Estimates from a network trained on simulations for materials that may not exist (not first-principles results):

We ran ML-DFT (r2SCAN) on Ni1 Sc1 Zn1 (C2/m) and found that its estimated bandgap energy is 0.00 eV.

When melt-quenched amorphous Sr-doped SiO₂ (11 cation % Sr) is calculated with an ML model of a learned potential, the density is 2.45 g/cc.

When Zn0.3125Cd0.6875Se/GaSb on InP(001) is calculated with ML-HSE06 with spin–orbit coupling (remark: this method failed a lab check), the band offset CBM(second layer) − CBM(first layer) is 0.76 eV.

We ran ML-r2SCAN+rVV10 on melt-quenched amorphous germanium-selenium (65 at.% Ge and 35 at.% Se) (remark: a learned potential made the glass) and found that its Young's modulus (Y) is 47.9 GPa.